# Approximate values from a learned model for materials that may not exist (not simulated directly)

Calculations on La12Bi3PaO28 [C2/m, No. 12] with ML-r²SCAN yield a volume of 16.0 Å³/atom.